## amorphous As12Se74S14
ML-r²SCAN+rVV10 results
remark: a learned potential made the glass
formation energy: 0.1 eV/atom

## TeO₂–CaO–SrO glass (63 mol% TeO₂, 19 mol% CaO, 18 mol% SrO)
ML-r²SCAN+rVV10 results
remark: a learned potential made the glass
formation energy: -1.8 eV/atom

## TeO₂–ZrO₂–SiO₂–BaO glass (35 mol% TeO₂, 28 mol% ZrO₂, 21 mol% SiO₂, 16 mol% BaO)
ML-r²SCAN+rVV10 results
remark: a learned potential made the glass
formation energy: -2.6 eV/atom

## Si₀.₈₁Y₀.₁₉O₁.₅₃N₀.₂₅ glass
ML-r²SCAN+rVV10 results
remark: a learned potential made the glass
formation energy: -2.8 eV/atom

## Hf₀.₅₇Ti₀.₄₃O₀.₈N₀.₈ glass
ML-r²SCAN+rVV10 results
remark: a learned potential made the glass
formation energy: -2.6 eV/atom

## amorphous Co71Fe11P18
ML-r²SCAN results
remark: a learned potential made the glass
formation energy: -0.1 eV/atom

## Al₂O₃–HfO₂–SiO₂ glass (31.6 mol% Al₂O₃, 51.3 mol% HfO₂, 17.1 mol% SiO₂)
ML-r²SCAN+rVV10 results
remark: a learned potential made the glass
formation energy: -3.4 eV/atom

## amorphous Si47B24Ti16Al13 oxide
ML-r²SCAN+rVV10 results
remark: a learned potential made the glass
formation energy: -2.9 eV/atom

## TiO₂–La₂O₃–ZrO₂–HfO₂ glass (48.5 mol% TiO₂, 21.2 mol% La₂O₃, 18.2 mol% ZrO₂, 12.1 mol% HfO₂)
ML-r²SCAN+rVV10 results
remark: a learned potential made the glass
formation energy: -3.6 eV/atom

## amorphous Zr46K41Pb13 oxide
ML-r²SCAN+rVV10 results
remark: a learned potential made the glass
formation energy: -2.9 eV/atom

## Ge₄₀Sb₁₇Te₂₈S₁₅ glass (at.%)
ML-r²SCAN+rVV10 results
remark: a learned potential made the glass
formation energy: 0.0 eV/atom

## HfO₂–Al₂O₃–SnO₂ glass (77 mol% HfO₂, 14.9 mol% Al₂O₃, 8 mol% SnO₂)
ML-r²SCAN+rVV10 results
remark: a learned potential made the glass
formation energy: -3.5 eV/atom

## ZnO–SiO₂ glass (61 mol% ZnO, 39 mol% SiO₂)
ML-r²SCAN+rVV10 results
remark: a learned potential made the glass
formation energy: -2.3 eV/atom

## SiO₂–Ga₂O₃–In₂O₃ glass (62.1 mol% SiO₂, 22.8 mol% Ga₂O₃, 15.2 mol% In₂O₃)
ML-r²SCAN+rVV10 results
remark: a learned potential made the glass
formation energy: -2.4 eV/atom

## W₄₄Cu₈Si₃₇B₁₁ glass (at.%)
ML-r²SCAN results
remark: a learned potential made the glass
formation energy: 0.1 eV/atom

## Ge₂₉Sb₂₅Se₄₆ glass (at.%)
ML-r²SCAN+rVV10 results
remark: a learned potential made the glass
formation energy: -0.1 eV/atom

## SiO₂–Al₂O₃–TiO₂ glass (70.9 mol% SiO₂, 16.3 mol% Al₂O₃, 12.8 mol% TiO₂)
ML-r²SCAN+rVV10 results
remark: a learned potential made the glass
formation energy: -3.0 eV/atom

## TiO₂–HfO₂–PbO glass (55 mol% TiO₂, 35 mol% HfO₂, 10 mol% PbO)
ML-r²SCAN+rVV10 results
remark: a learned potential made the glass
formation energy: -3.3 eV/atom

## Si₀.₉₄Mg₀.₀₆O₀.₈₇N₀.₇₁ glass
ML-r²SCAN+rVV10 results
remark: a learned potential made the glass
formation energy: -2.0 eV/atom

## B₂O₃–Al₂O₃–SnO₂–SiO₂ glass (32.1 mol% B₂O₃, 17.2 mol% Al₂O₃, 34.3 mol% SnO₂, 16.4 mol% SiO₂)
ML-r²SCAN+rVV10 results
remark: a learned potential made the glass
formation energy: -2.5 eV/atom

## amorphous Hf75Y25 oxynitride with 42% N
ML-r²SCAN+rVV10 results
remark: a learned potential made the glass
formation energy: -2.9 eV/atom

## ZrO₂–Ga₂O₃–CaO–BaO glass (65.5 mol% ZrO₂, 14.9 mol% Ga₂O₃, 11.5 mol% CaO, 8 mol% BaO)
ML-r²SCAN+rVV10 results
remark: a learned potential made the glass
formation energy: -3.2 eV/atom

## Mg₂₀Al₉Si₁₁Se₆₀ glass (at.%)
ML-r²SCAN+rVV10 results
remark: a learned potential made the glass
formation energy: -0.9 eV/atom

## amorphous Mo25Ta44N16Co15
ML-r²SCAN results
remark: a learned potential made the glass
formation energy: -0.2 eV/atom

## SiO₂–HfO₂–ZnO glass (58 mol% SiO₂, 26 mol% HfO₂, 16 mol% ZnO)
ML-r²SCAN+rVV10 results
remark: a learned potential made the glass
formation energy: -3.0 eV/atom

## Ba₀.₇Si₀.₃O₀.₄₂N₀.₅₈ glass
ML-r²SCAN+rVV10 results
remark: a learned potential made the glass
formation energy: -1.9 eV/atom

## TiO₂–TeO₂–Ga₂O₃–Nb₂O₅ glass (45.4 mol% TiO₂, 31.9 mol% TeO₂, 16 mol% Ga₂O₃, 6.7 mol% Nb₂O₅)
ML-r²SCAN+rVV10 results
remark: a learned potential made the glass
formation energy: -2.4 eV/atom

## Si₆Te₁₃Se₈₁ glass (at.%)
ML-r²SCAN+rVV10 results
remark: a learned potential made the glass
formation energy: 0.0 eV/atom

## amorphous Si66B34 oxynitride with 37% N
ML-r²SCAN+rVV10 results
remark: a learned potential made the glass
formation energy: -2.1 eV/atom

## La₂O₃–Al₂O₃–ZrO₂–HfO₂ glass (27.8 mol% La₂O₃, 22.6 mol% Al₂O₃, 31.6 mol% ZrO₂, 18 mol% HfO₂)
ML-r²SCAN+rVV10 results
remark: a learned potential made the glass
formation energy: -3.6 eV/atom

## amorphous Si53Zr26Na21 oxide
ML-r²SCAN+rVV10 results
remark: a learned potential made the glass
formation energy: -3.1 eV/atom

## Fe₆₉N₁₈H₁₃ glass (at.%, ρ = 2.344 g/cm³)
ML-r²SCAN+rVV10 results
remark: a learned potential made the glass
formation energy: 0.2 eV/atom